Neural-network predictions for real and hypothetical materials:

ML-DFT (r2SCAN) predicts that a dilute Mo solute in Al (P63/mmc) has an E_sol relative to the pure solute element of -0.71 eV.